{"compound": "HfC/AlSb(110) Schottky junction", "method": "ML-r2SCAN meta-GGA", "γ_int [J m-2]": 1.14}